Learned estimates of DFT results for known or invented materials:

With ML-RPBE, we obtain for Ca2VO4Br(100) surface [#57] a RPBE adsorption energy of O of 2.8 eV.

With ML-HSE06, we obtain for Sr8Hf3Nb4O24 [Pm-3m] a heat of formation of -3.2 eV per atom.